ML-r²SCAN+rVV10 gives a-Al₂₄.₅Si₁₄.₄Hf₃.₄O₂₈.₉N₂₈.₉ (remark: a learned potential made the glass) a density of 3.73 g/cm³.

ML-r²SCAN predicts that iron-hafnium-carbon amorphous alloy (71 at.% Fe, 14 at.% Hf and 15 at.% C) (remark: a learned potential made the glass) has a density of 9.05 g/cm³.